# Values estimated by a neural network for known or invented materials (not simulated directly)

MnSnO2 in P21, #4 / ML-r2SCAN+U+rVV10 / hole eff. mass 1.3 m0
FeC6N6H4 in P21/c, #14 / ML-r2SCAN+rVV10 / hole eff. mass 8 m0